Estimates, from a fitted model

Table. ML-estimated electrical resistivity [microhm-centimetres].
Ca5FeSn3 156
V0.6Nb0.4 59
Sr3Se (Pm-3n) 60
Sr6Mg16Au7 24.0
CeCo2B2C 50
PdAl2 8.3
TmCr2B2C 83
Y1.25Ho0.75Cu2Mg 57